{"compound": "amorphous Si58Al35Ca7 oxynitride with 25% N", "method": "ML-r²SCAN+rVV10", "remark": "a learned potential made the glass", "density (d) [g cm⁻³]": 2.8}
{"compound": "amorphous Zr66Ta20Ni14", "method": "ML-DFT (r2SCAN)", "remark": "a learned potential made the glass", "density (d) [g cm⁻³]": 8.5}
{"compound": "amorphous Ti11Ge42Se47", "method": "ML-r²SCAN+rVV10", "remark": "a learned potential made the glass", "density (d) [g cm⁻³]": 4.7}
{"compound": "amorphous Hf0.5Zr0.29Y0.21O0.758N0.758", "method": "ML-r²SCAN+rVV10", "remark": "a learned potential made the glass", "density (d) [g cm⁻³]": 7.7}